Learned estimates of DFT results for real and hypothetical materials

| Formula | Symmetry | Case | Theory | Remark | Result |
|---|---|---|---|---|---|
| Nb4Mg3 | P6/mmm | (30-31) surface | ML-DFT (r2SCAN) | - | ΔE_H2O* (r2SCAN) -0.9 eV |
| BaS2Sr | R-3m | - | ML-r2SCAN+rVV10 | - | heat of formation -2.5 eV per atom |
| As2InLiNa2(0 1 0) | Cmce | from the bulk band edges | ML-hybrid DFT (HSE06) | - | ionisation energy 3.2 eV |
| La(HCO2)3 | P1 | - | ML-hybrid DFT (HSE06) | - | high-frequency relative permittivity 2.7 |
| AuCa6Pt | I41/amd | - | ML-DFT (r2SCAN) | - | heat of formation -0.5 eV per atom |
| B2ClGaO9Pb | P312 | - | ML-DFT (r2SCAN) | - | me* 1.3 mₑ |
| Al10C2Cl40Nb5O20W3 | Cm | - | ML-DFT (r2SCAN) | - | modulus of rigidity 11 GPa |
| AuGa2 on AlGaN2 (000-1) | - | - | ML-DFT (r2SCAN) | - | interface energy E_int 1.6 J/m² |
| Zn2Si2AsP3 | P42/mcm | Si on P's site | ML-r2SCAN with HSE06 band edges | further charges may be stable | acceptor level (1-/0) above Ev 0.5 eV |
| NiAl (110) on ZnF2 (110) | - | - | ML-r2SCAN+rVV10 | this method failed a lab check | work of separation (WoS) 0.7 J/m² |
| rock-salt KI (100)/orthorhombic Sr2SnS4 (010) stack | - | - | ML-r2SCAN+rVV10 with HSE06 band edges | - | valence-band offset (KI minus Sr2SnS4) -0.5 eV |
| BaGd2Cr2O7 | C2 | - | ML-DFT (r2SCAN) | without LO-TO splitting | highest-frequency Γ mode without LO–TO splitting 701 1/cm |
| As2Ce3N2 | C2/m | - | ML-DFT (r2SCAN) | without LO-TO splitting | highest-frequency Γ mode without LO–TO splitting 547 1/cm |
| Mo2S2SeTe(11-20) | P3m1 | - | ML-r2SCAN+rVV10 | - | WF 4.8 eV |
| Si0.87Al0.13OxNy glass (N/(N+O) = 0.37) | - | - | ML-DFT (r2SCAN) | a learned potential made the glass | static dielectric constant 6.0 |
| La3MoN15Ni3 | C2/m | - | ML-DFT (r2SCAN) | - | modulus of rigidity 26 GPa |
| Ni4B3 on ZnO (10-10) | - | - | ML-DFT (r2SCAN) | - | interface energy E_int 1.4 J/m² |
| P0.6Si0.27Bi0.13O2.235 glass | - | - | ML-r2SCAN with HSE06's shift | a learned potential made the glass; this method failed a lab check | predicted E_Tauc 5.5 eV |
| CoNi3P8 | R-3 | - | ML-DFT (r2SCAN) | - | average linear thermal expansion coefficient at 300 K 8 10⁻⁶/K |
| cubic antiperovskite Ca3PN (100)/trigonal La2O3 (0001) stack | - | - | ML-r2SCAN+rVV10 with HSE06 band edges | - | valence-band offset (Ca3PN minus La2O3) 3.3 eV |
| CuF6Nd | R-3 | - | ML-DFT (r2SCAN) | - | me* 22 mₑ |
| Ge26H16N4O4 | P-1 | - | ML-r2SCAN+rVV10 | - | bulk elastic modulus 27 GPa |
| orthorhombic KO (110)/tetragonal CdZnTe2 (001) [zincblende (100)] stack | - | - | ML-r2SCAN+rVV10 with HSE06 band edges | - | valence-band offset (KO minus CdZnTe2) -0.7 eV |
| SeZr | I41md | - | ML-DFT (r2SCAN) | - | average linear thermal expansion coefficient at 300 K 8 10⁻⁶/K |
| GeN2Ti3 | P63/mmc | - | ML-DFT (r2SCAN) | - | modulus of rigidity 126 GPa |
| amorphous SiO2/HfO2 with a mixed-oxide dipole layer (75% W, 25% Ce) | - | - | ML-DFT (r2SCAN) | a learned potential made the glass; this method failed a lab check; the HfO2 is largely crystalline | gate threshold voltage shift -0.39 V |
| Al2As4BeSi(1 0 0) | P-1 | - | ML-DFT (r2SCAN) | - | γ_surf 0.9 J/m² |
| Mn3HfO8 | P63mc | - | ML-r2SCAN+U | without LO-TO splitting | highest-frequency Γ mode without LO–TO splitting 777 1/cm |
| hexagonal Tm (10-11)/cubic KCl (100) stack | - | - | ML-r2SCAN+rVV10 with HSE06 band edges | this method failed a lab check; 4f levels left out | electron Schottky barrier 0.7 eV |
| Ca2GeO4 | Fddd | - | ML-hybrid DFT (HSE06) | - | high-frequency relative permittivity 3.0 |
| InY2Zr3 | R-3m | - | ML-revTPSS | - | predicted electronic band gap 0.0 eV |
| In3S2Se(2 0 -1) | C2/m | - | ML-r2SCAN+rVV10 | - | γ_surf 0.3 J/m² |